Machine-learning estimates, not calculations

compound & case & functional & remark & transition level above valence band (-2/-3) [eV] \\
\hline
monoclinic HfO2 & N substituting for O with Hf substituting for O as its nearest neighbour & estimated HSE06 & shallow levels aren't counted & 5.56 \\